Estimated by a model fitted to DFT

We ran ML-predicted HSE06 on the nearest-neighbour configuration of one C atom in place of a host Hf atom and substitutional Fe on the Hf site in baddeleyite-type HfO2 and found that its binding energy (positive if they attract) (C_Hf(0) + Fe_Hf(0) → C_Hf–Fe_Hf(0)) is 0.61 eV.